Surrogate-model predictions

zinc-blende InP in F-43m, Sb_In-W_In pair
functional: estimated HSE06
binding energy (attraction positive) for Sb_In(+1) + W_In(0) → Sb_In–W_In(+1): 0.35 eV

alpha-Al2O3 in R-3c, substitutional Fe on the Al sublattice next to an extra, interstitial O atom
functional: ML-HSE06
binding energy when E_F lies at mid-gap: 0.63 eV

HfZrO4 in Pc, strontium atom occupying a zirconium site paired with tellurium in place of one oxygen atom, an ordered alloy
functional: ML-predicted HSE06
binding energy of the +4 complex: 2.91 eV

silicon, Sb-on-Si substitution adjacent to substitutional Ag on the Si site
functional: ML-estimated HSE06
E_B (neutral): 1.12 eV

ferroelectric orthorhombic HfO2, Zr on Hf's site next to interstitial Mn
functional: estimated HSE06
energy released by the reaction Zr_Hf(-1) + Mn_i(-2) → Zr_Hf–Mn_i(-3): 0.27 eV

zinc-blende SiGe in F-43m, phosphorus on the silicon site next to a zinc atom occupying a silicon site, an ordered alloy
functional: surrogate HSE06
stabilization energy of the pair in P_Si(+1) + Zn_Si(-1) → P_Si–Zn_Si(0): 0.4 eV

rhombohedral LaAlO3, Hf on La's site next to W on Al's site
functional: surrogate HSE06
pair binding energy for a Fermi level at the conduction band's bottom: 0.75 eV

hexagonal La2O3, nearest-neighbor pair of magnesium on the lanthanum site and a calcium atom occupying a lanthanum site
functional: ML-HSE06
charge-conserving binding energy for Ca_La(-1) + Mg_La(-1) → Ca_La–Mg_La(-2): 0.01 eV

quartz-type GeO2, Cl on O's site next to interstitial Co
functional: estimated HSE06
neutral binding energy: 1.81 eV

monoclinic ZrO2, Sr at a Zr site beside P in place of one Zr atom
functional: ML-HSE06
energy lowering upon pairing, P_Zr(+1) + Sr_Zr(-2) → P_Zr–Sr_Zr(-1): 1.19 eV

beta-Si3N4 in P63/m, Ga_Si-V_Si complex
functional: ML-estimated HSE06
binding energy (attraction positive) for Ga_Si(0) + v_Si(0) + h⁺ → Ga_Si–v_Si(+1): 1.05 eV

α-quartz SiO2, C on O's site next to interstitial Li
functional: estimated HSE06
binding energy (positive if they attract) (Fermi level at the valence band's top): -1.64 eV

3C-SiC, C_Si substitutional defect with the As-on-C substitution as its nearest neighbour
functional: ML-HSE06
binding energy (positive if they attract) (Fermi level at the conduction band's bottom): 1.23 eV

wurtzite ZnO, substitutional chlorine on the oxygen sublattice next to a zinc interstitial
functional: ML-HSE06
binding energy (Fermi level at the valence band's top): -1.07 eV

wurtzite GaN, Al on Ga's site next to La on Ga's site
functional: estimated HSE06
binding energy (Fermi level at mid-gap): 0.07 eV

w-AlN, 1NN complex of Ga substituting for N with O on the N sublattice
functional: estimated HSE06
binding energy of the +1 complex: 0.35 eV